Surrogate-model predictions

quartz (SiO2) in P3221, Sc substituting for Si beside Sb in place of one Si atom by estimated HSE06 (remark: shallow levels aren't counted) → 0/-2 charge-state transition energy above the VBM 5.58 eV